Estimates for ideal, clean interfaces

formula & theory & remark & work of separation [J/m²] \\
\hline
V$_{3}$Sb(111) [Pm$\bar{3}$n] grown on Mo$_{3}$Ge(100) [Pm$\bar{3}$n] & ML-predicted r²SCAN+rVV10 & - & 4.8 \\
Ti$_{5}$Al$_{2}$C$_{3}$(0001) [R$\bar{3}$m] grown on BaMg$_{2}$Bi$_{2}$(0001) [P$\bar{3}$m1] & ML-predicted r²SCAN+rVV10 & this method failed a lab check: work of separation & 2.1 \\
In(110) [I4/mmm] grown on SrSi$_{6}$N$_{8}$(100) [Imm2] & ML-predicted r²SCAN+rVV10 & this method failed a lab check: work of separation & 1.5 \\
ZrTe$_{3}$(10$\bar{1}$) [P2$_{1}$/m] grown on AlB$_{2}$(0001) [P6/mmm] & ML-predicted r²SCAN+rVV10 & - & 1 \\
Mo$_{2}$N(001) [I4$_{1}$/amd] grown on Sc$_{3}$InN(110) [Pm$\bar{3}$m] & ML-predicted r²SCAN+rVV10 & - & 2.6 \\
Mg$_{2}$Sn(110) [Fm$\bar{3}$m] grown on PbS(110) [Fm$\bar{3}$m] & ML-predicted r²SCAN+rVV10 & - & 0.7 \\
GdAlO$_{3}$(001) [Pnma] grown on HfSe$_{3}$(001) [P2$_{1}$/m] & ML-predicted r²SCAN+rVV10 & - & 0.6 \\
V$_{5}$Si$_{3}$(100) [I4/mcm] grown on PtO$_{2}$(100) [Pnnm] & ML-predicted r²SCAN+rVV10 & this method failed a lab check: work of separation & 5 \\
Ba(110) on a TaN-terminated TaN(10$\bar{1}$1) (tungsten carbide type) substrate & ML-predicted r²SCAN+rVV10 & this method has passed no lab check, and failed one on pairs that react & 2.1 \\
LaPd$_{3}$(110) [Pm$\bar{3}$m] grown on CdSe(11$\bar{2}$0) [P6$_{3}$mc] & ML-predicted r²SCAN+rVV10 & this method failed a lab check: work of separation & 1.5 \\
Ce(111) on B-ended MgB2(10−14) (aluminium diboride structure) & ML-predicted r²SCAN+rVV10 & this method has passed no lab check, and failed one on pairs that react & 2.7 \\
ScPt$_{3}$(111) [Pm$\bar{3}$m] grown on LiO(10$\bar{1}$2) [P6$_{3}$/mmc] & ML-predicted r²SCAN+rVV10 & this method failed a lab check: work of separation & 2.3 \\